{"compound": "amorphous Sn43Zn31Zr26 oxide", "method": "ML-r2SCAN+rVV10", "remark": "a learned potential made the glass", "elastic modulus [GPa]": 122}
{"compound": "Ag₂Ho₂S₃O", "space_group": "R3̄m", "method": "ML-HSE06 hybrid DFT", "remark": "4f levels left out", "estimated band gap [eV]": 2.63}
{"compound": "Li2InGaS4", "space_group": "P21/m", "method": "ML-r2SCANh", "remark": "without LO-TO splitting", "maximum zone-center phonon frequency (no LO-TO splitting) [cm⁻¹]": 419}
{"compound": "monolayer PdSe2 on Pt(110)", "method": "ML-r2SCAN+rVV10 with HSE06 band edges", "remark": "this method failed a lab check", "Ec − EF at the interface [eV]": 1.00}
{"compound": "Nb₂In₂Si₃P₃Rh₂", "space_group": "R3̄", "method": "ML-r2SCAN meta-GGA", "estimated band gap [eV]": 0.00}
{"compound": "LuSi/Ga₂AsP (001) interface", "method": "ML-r2SCAN with HSE06 band edges", "remark": "this method failed a lab check", "Ec − EF at the interface [eV]": 0.80}
{"compound": "YNi on BeTe(001)", "method": "ML-r2SCAN meta-GGA", "specific interfacial energy [J/m²]": -0.75}
{"compound": "non-crystalline Ge-Se-Hf (31 at.% Se and 24 at.% Hf, balance Ge)", "method": "ML-HSE06 hybrid DFT", "remark": "a learned potential made the glass", "estimated electronic gap not counting tail states [eV]": 2.06}
{"compound": "solid solution of iridium in gold at a temperature of 450 K", "method": "ML-r2SCAN meta-GGA", "grain-boundary segregation free energy ΔG_seg [eV]": -0.06}
{"compound": "Bi₂Co₂TiZr", "space_group": "Pm", "method": "ML-r2SCAN meta-GGA", "electron effective mass [m₀]": 2.12}
{"compound": "amorphous Si68Al32 oxynitride with 33% N", "method": "ML-HSE06 hybrid DFT", "remark": "a learned potential made the glass", "estimated band gap including tail states [eV]": 4.65}
{"compound": "Ga₂Pd₆O₉ (311)", "space_group": "F222", "method": "ML-r2SCAN meta-GGA", "surface energy σ [J/m²]": 1.33}
{"compound": "non-crystalline lanthanum magnesium oxide (Mg/(La+Mg) = 0.47)", "method": "ML-r2SCAN meta-GGA", "remark": "a learned potential made the glass", "formation energy per atom (ΔEf) [eV/atom]": -3.11}
{"compound": "Sc₆AuMg₃Sb₂", "space_group": "R3̄", "method": "ML-r2SCAN+rVV10", "plasma energy [eV]": 1.99}
{"compound": "interface of In₀.₃₁₂₅Ga₀.₆₈₇₅As₀.₇₅Sb₀.₂₅ with In₀.₃₁₂₅Ga₀.₆₈₇₅As₀.₁₂₅P₀.₈₇₅ grown on GaAs₀.₃₁₂₅P₀.₆₈₇₅(001)", "method": "ML-HSE06 with spin–orbit coupling", "remark": "this method failed a lab check", "valence band offset ΔEv (positive if lower in In₀.₃₁₂₅Ga₀.₆₈₇₅As₀.₁₂₅P₀.₈₇₅) [eV]": 0.98}
{"compound": "a-Fe-P-Co (7 at.% P and 3 at.% Co, balance Fe)", "method": "ML-r2SCAN meta-GGA", "remark": "a learned potential made the glass", "ρ [g/cm3]": 7.47}
{"compound": "amorphous SiO2/HfO2 with an oxide layer of 75% Ag and 25% In", "method": "ML-r2SCAN meta-GGA", "remark": "a learned potential made the glass; this method failed a lab check; the HfO2 is largely crystalline", "shift in threshold voltage [V]": -0.812}
{"compound": "Mn₇Er₈O₂₄", "space_group": "P1̄", "method": "ML-HSE06 hybrid DFT", "remark": "4f levels left out", "estimated band gap [eV]": 1.02}
{"compound": "LiYF₄ (112) (scheelite type)/V (110) interface", "method": "ML-r2SCAN+rVV10 with HSE06 band edges", "Ec − EF at the interface [eV]": 3.50}
{"compound": "TaHf₂Ra₃CsO₁₀", "space_group": "P4/mmm", "method": "ML-HSE06 hybrid DFT", "estimated band gap [eV]": 3.88}
{"compound": "Rb8Sb2Se", "space_group": "Immm", "method": "ML-r2SCAN+rVV10", "estimated band gap [eV]": 0.73}
{"compound": "Al₁₀Au₂Sr", "space_group": "Cmcm", "method": "ML-r2SCAN meta-GGA", "shear modulus μ [GPa]": 39.8}
{"compound": "Al₃Ta₃Ti", "space_group": "P6̄m2", "method": "ML-r2SCAN meta-GGA", "estimated band gap [eV]": 0.00}
{"compound": "non-crystalline S-Ge-Se (31 at.% Ge and 9 at.% Se, balance S)", "method": "ML-r2SCAN+rVV10", "remark": "a learned potential made the glass", "elastic modulus [GPa]": 13.9}
{"compound": "PuLaCs₂O₆", "space_group": "Fm3̄m", "method": "ML-HSE06 hybrid DFT", "estimated band gap [eV]": 3.22}
{"compound": "interface of AlP with GaAs₁₋ₓSbₓ (x = 0.5625) grown on InP(001)", "method": "ML-HSE06 with spin–orbit coupling", "remark": "this method failed a lab check", "valence band offset ΔEv (positive if lower in GaAs₀.₄₃₇₅Sb₀.₅₆₂₅) [eV]": -1.11}
{"compound": "Sc3Ti4FeSb4O24", "space_group": "P-31c", "method": "ML-r2SCAN meta-GGA", "B0 [GPa]": 194}
{"compound": "NbTlTe", "space_group": "Pnma", "method": "ML-r2SCAN meta-GGA", "B0 [GPa]": 56}
{"compound": "interface of InₓAl₁₋ₓP (x = 0.5625) with GaAs grown on InAs(110)", "method": "ML-HSE06 with spin–orbit coupling", "remark": "this method failed a lab check", "valence band offset ΔEv (positive if lower in GaAs) [eV]": -0.61}
{"compound": "RhSbAs", "space_group": "P2₁/c", "system": "arsenic-site selenium, growth conditions most conducive to defect formation", "method": "ML-r2SCAN with HSE06 band edges", "remark": "further charges may be stable", "E_form (EF at midgap) [eV]": 0.28}
{"compound": "K3ScSb2O6", "space_group": "P-3m1", "method": "ML-r2SCAN meta-GGA", "electron effective mass [m₀]": 0.82}
{"compound": "Zn₄Sr₈TeSe₉S₂", "space_group": "P4₂/m", "system": "interstitial tellurium", "method": "ML-r2SCAN with HSE06 band edges", "remark": "further charges may be stable", "(1+/0) donor level above the valence band [eV]": 0.59}